# Neural-network predictions for real and hypothetical materials (not first-principles results)

Li3Tl2RhO6 in C2/m by ML-r²SCAN with spin–orbit coupling -> coefficient α of the SOC-induced valence-band spin splitting 0.0000 eV Å
monoclinic K3RbV16O42 in C2/m by ML-r²SCAN with spin–orbit coupling -> coefficient α of the SOC-induced valence-band spin splitting 0.0000 eV Å